ML-r2SCAN+rVV10 gives SrPb3Se4 (I4/mmm) a predicted band-gap energy of 0.93 eV.

an ML model of a dielectric-dependent hybrid with spin–orbit coupling predicts that the NaNb0.75Ta0.25O3/CaZrO3 heterojunction (substrate: LaAl0.5Sc0.5O3(001)) (remark: this method failed a lab check) has a VBM of the first layer relative to the second layer of 0.39 eV.

ML-DFT-HSE06 predicts that Cd4Al6O13 (I-43m) has a predicted band-gap energy of 4.00 eV.

ML-DFT-r2SCAN predicts that TaSb (P213) has a G-modulus of 78 GPa.